About these data: all values are estimated by a machine-learned model of the named method and are neither calculated nor measured. Some random noise has been added.

Applied to Rh(001) in contact with LiNbO3(11-20) (lithium niobate structure) across an interface containing N at an areal density of 3.7 nm^-2 (remark: this method failed a lab check: a work of adhesion's change between two substrates), estimated r2SCAN+rVV10 gives the relaxed separation energy per unit area as 1.2 J/m2.
Checked the estimated r2SCAN+rVV10 relaxed adhesion energy (work per area to split the interface, minimized over which surface keeps the impurity) for the TiN(001)-on-MoB(112) (α-MoB structure) interface carrying F at an areal density of 5.2 nm^-2 (remark: this method has passed no lab check, and failed one on pairs that react) and got 1.0 J/m².
Entry for a film of Cu3Au(111) on AlF3(10-10) (rhombohedral trifluoride structure) with 2.5 F atoms per square nanometre at the interface (remark: not checked against measurements): estimated r2SCAN relaxed work of separation = about 0.5 J/m2.
Within the estimated r2SCAN+rVV10 approximation, the relaxed adhesion energy (work per area to split the interface, minimized over which surface keeps the impurity) for the interface between Au(111) and TiSi2(001) (C49 structure) containing 6.7 atoms/nm² of P (remark: this method has passed no lab check, and failed one on pairs that react) takes the value about 1.29 J/m2.
For the Cd(0001)/molybdenum disilicide-type MoSi2(110) interface after the addition of S at 3.8 atoms per nm² (remark: this method has passed no lab check, and failed one on pairs that react), we find the estimated r2SCAN+rVV10 relaxed work of separation to be 0.5 J/m2.
For reference, the estimated r2SCAN relaxed interfacial work of separation for the interface between Ir(111) and Ni2B(101) (CuAl2 structure) containing 5.2e14 Al atoms per square centimetre (remark: not checked against measurements) is 3.5 J/m².
Method: estimated r2SCAN; property: interfacial work of separation; structure: V(110) on YOF(0001) (rhombohedral oxyfluoride structure) with 4.0 atoms of O per square nanometre where the two meet (remark: not checked against measurements); value: about 0.70 J/m2.
Result for an interface holding C at 10.5 atoms per nm² between Mg(0001) and B-ended MgB2(0001) (aluminium diboride structure) (remark: this method has passed no lab check, and failed one on pairs that react), estimated r2SCAN+rVV10 level, work of separation: 2.0 J/m².
System: an interface holding 5.5 atoms/nm² of B between Bi(0001) and niobium monoxide-type NbO(110) (remark: this method has passed no lab check, and failed one on pairs that react); functional: estimated r2SCAN+rVV10; relaxed separation work: about 1.04 J/m².
Our estimated r2SCAN estimate of the work of separation (relaxed separated slabs minus the joined interface, per unit area, with the impurity on its preferred side) for Ni(001) deposited over Cl at a coverage of 1/3 ML on MgGa2O4(001) (spinel structure) (remark: not checked against measurements) is 0.1 J/m2.
The estimated r2SCAN relaxed work of separation (cost per unit area of detaching the film, with the impurity on the more favourable face) for the Ir(111)/B-type pentoxide-type Nb2O5(110) interface with 8.2 atoms/nm² of Si (remark: not checked against measurements) is about 1.5 J/m2.
The separation energy per unit area (after relaxation, impurity kept on the side that minimizes the energy) that estimated r2SCAN+rVV10 assigns to a layer of Zn(0001) on a substrate of C-ended WC(0001) (tungsten carbide structure) with 1.4e15 atoms/cm² of N sandwiched between them (remark: this method has passed no lab check, and failed one on pairs that react) is 1.8 J/m2.
What does estimated r2SCAN+rVV10 give for the work of separation (relaxed separated slabs minus the joined interface, per unit area, with the impurity on its preferred side) of Ir(001) bonded to rutile-type TiO2(100) with 11.1 atoms/nm² of N in between (remark: this method failed a lab check: a work of adhesion's change between two substrates)? 0.5 J/m².
The table lists the estimated r2SCAN+rVV10 interfacial work of separation for a film of Ir(111) on CaWO4(001) (scheelite structure) with 9.8 atoms of Cl per square nanometre at the interface (remark: this method failed a lab check: a work of adhesion's change between two substrates) as about 0.5 J/m².
For the Ni(111)/RuO2(110) (rutile structure) interface with an amount of B equivalent to 0.13 ML (remark: this method has passed no lab check, and failed one on pairs that react), the relaxed separation energy per unit area at the estimated r2SCAN+rVV10 level of theory is about 2.4 J/m².
